HfO₂(110) slab in Fm3̄m, cubic by ML-r2SCAN meta-GGA -> occupied surface-state energy relative to the VBM 0.299 eV